amorphous silicon magnesium oxide (Si₀.₅₂Mg₀.₄₈O₁.₅₂) by ML-DFT-HSE06 (remark: a learned potential made the glass) -> predicted band gap Eg including band-tail states 5.39 eV
tetragonal Ag₄BiZn₇Ba₄Te₁₆ (I4̄) by ML-HSEsol -> predicted energy gap 0.00 eV
PtSnS (Pca21) by ML-DFT-HSE06 -> electronic dielectric constant 15.7
NbNi₃/zinc sulfide (110) Schottky junction by ML-r²SCAN with HSE06 band edges (remark: this method failed a lab check) -> n-type Schottky barrier height 1.31 eV
monolayer MoSSe (Se side down) on TaC(100) by ML-r²SCAN+rVV10 with HSE06 band edges (remark: this method failed a lab check) -> n-type Schottky barrier height 0.38 eV
Sr in Cu at 850 K by ML-DFT-r2SCAN -> ΔG_seg at grain boundaries -1.93 eV
amorphous Hf44Y32Sc12Al12 oxide by ML-r²SCAN+rVV10 (remark: a learned potential made the glass) -> ΔE_form -3.74 eV/atom
Ni5SnRhAuO10 (P21), at 300 K by ML-DFT-r2SCAN -> lattice thermal conductivity κl in the absence of isotopic disorder 10.2 W m-1 K-1